Q: What does ML-DFT (r2SCAN) give for tetragonal LaRuAsTe [No. 129]?
A: The bulk modulus under hydrostatic loading is 75 GPa.

Task: estimate the ML-r2SCAN+rVV10 result for C24H18Cl2N2PdS2 [P-1].
Answer: mass per unit volume 1.80 g/cm^3

Q: What does ML-DFT (r2SCAN) give for monoclinic RbNaTmF5 [No. 14] (at 300 K)?
A: The lattice thermal diffusivity αL is 0.66 mm²/s.

Task: estimate the ML-r2SCAN+rVV10 result for a-HfO2-Al2O3-TiO2-SiO2 (21.2 mol% TiO2, 11.7 mol% Al2O3 and 11.2 mol% SiO2, balance HfO2) (remark: a learned potential made the glass).
Answer: average cation coordination number 5.64

Task: estimate the ML-DFT (r2SCAN) result for orthorhombic Sc2Pd [No. 62].
Answer: smallest principal value of unscreened ħω_p 1.82 eV

Task: estimate the ML-DFT (r2SCAN) result for trigonal RbLi(BH4)2 [No. 156].
Answer: hole effective mass along the c axis 6.1 mₑ

Task: estimate the ML-DFT (r2SCAN) result for tetragonal MoNi6Cu [No. 123].
Answer: (ρλ)_max (worst transport axis) 29.1 ×10⁻¹⁶ Ω m²

Task: estimate the ML-r2SCAN+rVV10 result for tetragonal BaAl2Te4 [No. 125].
Answer: gap to the next-higher conduction band 1.10 eV